Machine-learning estimates, not calculations

orthorhombic TiGe2(111) on a tetragonal YSi2(103) substrate by ML-predicted r²SCAN+rVV10 → work of separation 1.6 J/m^2
interface between La(111) and NbO(110) by ML-predicted r²SCAN+rVV10 (remark: this method has passed no lab check, and failed one on pairs that react) → work of separation 3 J/m^2